Estimates for ideal, clean interfaces

trigonal Zr5Te6(10-10) on a tetragonal BaTe2(101) substrate by ML-r²SCAN+rVV10 (remark: this method failed a lab check: work of separation) → work of separation (WoS) 1.15 J m⁻²
Tl(0001) on Ga2O3(11−20) (corundum structure) by ML-r²SCAN+rVV10 (remark: this method failed a lab check: a work of adhesion's change between two substrates) → interfacial cleavage energy 0.67 J m⁻²
monoclinic Ba2ZnO3(001) on a tetragonal PrOCl(001) substrate by ML-r²SCAN+rVV10 → work of separation (WoS) 0.54 J m⁻²
CuPd(110)/MgO(110) by ML-r²SCAN+rVV10 (remark: this method failed a lab check: a work of adhesion's change between two substrates) → interfacial cleavage energy 2.01 J m⁻²
R-3m Pt2Te3(0001) on P63/mmc BN(0001) by ML-r²SCAN+rVV10 (remark: this method failed a lab check: work of separation) → work of separation (WoS) 0.28 J m⁻²
rhombohedral PdCoO2(01-12) on a hexagonal WC(10-11) substrate by ML-r²SCAN+rVV10 → work of separation (WoS) 3.19 J m⁻²
P4/mbm Hf3Si2(100) on P42/nmc Nb4O5(100) by ML-r²SCAN+rVV10 → work of separation (WoS) 3.9 J m⁻²
α-CdP2(010) on a Ruddlesden-Popper Ba2ZrS4(001) substrate by ML-r²SCAN+rVV10 → work of separation (WoS) 0.72 J m⁻²
tetragonal InGaSb2(112) [zincblende (110)] on a ferroelectric orthorhombic HfO2(110) substrate by ML-r²SCAN+rVV10 → work of separation (WoS) 0.54 J m⁻²
CsCl-type ThTe(110) on a tetragonal MoO2(001) substrate by ML-r²SCAN+rVV10 → work of separation (WoS) 2.32 J m⁻²
Re(0001)/α-silicon nitride-structured Si3N4(10−10) by ML-r²SCAN+rVV10 (remark: this method failed its lab check) → interfacial cleavage energy 2.72 J m⁻²
B20 PdGa(100) on a tetragonal ZrO2(001) substrate by ML-r²SCAN+rVV10 (remark: this method failed a lab check: work of separation) → work of separation (WoS) 1.01 J m⁻²
Pbcn Mo2C(010) on P-62m TaN(10-10) by ML-r²SCAN+rVV10 → work of separation (WoS) 5.1 J m⁻²
cubic ThN(100) on an orthorhombic Ru2Si(010) substrate by ML-r²SCAN+rVV10 → work of separation (WoS) 2.95 J m⁻²
cubic TbHg(111) on a C15 YPt2(111) substrate by ML-r²SCAN+rVV10 → work of separation (WoS) 3.77 J m⁻²
orthorhombic ScAlO3(100) on a rhombohedral BaSnF6(10-10) substrate by ML-r²SCAN+rVV10 → work of separation (WoS) 0.85 J m⁻²
Cmc21 MoP2(010) on R-3m TlBiTe2(10-14) by ML-r²SCAN+rVV10 (remark: this method failed a lab check: work of separation) → work of separation (WoS) 0.63 J m⁻²
Ta(110)/MoO2(−101) by ML-r²SCAN+rVV10 (remark: this method has passed no lab check, and failed one on pairs that react) → interfacial cleavage energy 3.95 J m⁻²
AlB2-type ThNi2(0001) on a hexagonal Ti3Se4(10-10) substrate by ML-r²SCAN+rVV10 → work of separation (WoS) 2.15 J m⁻²
Zn(0001) on HfO2(−111) (baddeleyite structure) by ML-r²SCAN+rVV10 (remark: this method failed a lab check: a work of adhesion's change between two substrates) → interfacial cleavage energy 0.65 J m⁻²
tetragonal Ti4O5(100) on a cubic SrS(100) substrate by ML-r²SCAN+rVV10 (remark: this method failed a lab check: work of separation) → work of separation (WoS) 1 J m⁻²
Ag(111)/GaPO4(01−12) by ML-r²SCAN+rVV10 (remark: this method failed a lab check: a work of adhesion's change between two substrates) → interfacial cleavage energy 0.39 J m⁻²
La(001)/TaN-terminated Ta2N(11−21) by ML-r²SCAN+rVV10 (remark: this method has passed no lab check, and failed one on pairs that react) → interfacial cleavage energy 2.52 J m⁻²
hexagonal TaSi2(0001) on an α-BiTaO4(010) substrate by ML-r²SCAN+rVV10 (remark: this method failed a lab check: work of separation) → work of separation (WoS) 1.1 J m⁻²